The numbers that follow are not calculations or measurements: all are machine-learned estimates of what the specified method would give. Some random noise has been added.

For SiGe (F-43m) with the Mn-on-Si substitution sitting right next to Sb at a site normally held by Ge, the pair binding energy (neutral charge states, negative if unbound) expected from ML-predicted HSE06 is 1.5 eV.
Applied to a pair of adjacent defects in SiGe, ordered as zinc blende (the real alloy is random) comprising a single Ru interstitial and an extra Fe atom between lattice sites, ML-predicted HSE06 gives the neutral-pair binding energy as 0.34 eV.
The predicted binding energy (neutral pair relative to its separate neutral parts, positive if bound) for the 1NN complex of Na at an interstitial site with a substitutional Ti atom in Ge (Fd-3m), using ML-predicted HSE06, is about 0.4 eV.
As for the Ge monovacancy immediately neighbouring a single Ni interstitial in germanium, the binding energy (cost of moving the two defects far apart, all species neutral) with ML-predicted HSE06 comes out at about 3.0 eV.
What does ML-predicted HSE06 give for the pair binding energy (energy of the isolated neutral defects minus that of the neutral pair) of SiGe, ordered as zinc blende (the real alloy is random) containing As at a site normally held by Si and one B atom in place of a host Si atom as nearest neighbours? 1.47 eV.
We report the ML-predicted HSE06 pair dissociation energy (energy needed to split the neutral pair into isolated neutral defects) for the nearest-neighbour configuration of one In atom in place of a host Si atom and S occupying one Si site in Si (Fd-3m) as about 1.92 eV.
Our ML-predicted HSE06 estimate of the binding energy (energy released when two neutral defects form a neutral pair) for the C_Ge substitutional defect and a single Mg atom replacing Si side by side in SiGe is about 1.1 eV.
